ML-r²SCAN with HSE06 band edges gives S_As in LiGeSi3As4 [No. 8] (growth conditions giving the lowest defect formation energy) (remark: further charges may be stable) a formation energy with Fermi level in mid gap of 1.19 eV.
ML-r²SCAN with HSE06 band edges gives Sn_Mg in MgSiAs2 [No. 122] (growth conditions giving the lowest defect formation energy) (remark: further charges may be stable) a formation energy with Fermi level in mid gap of 1.06 eV.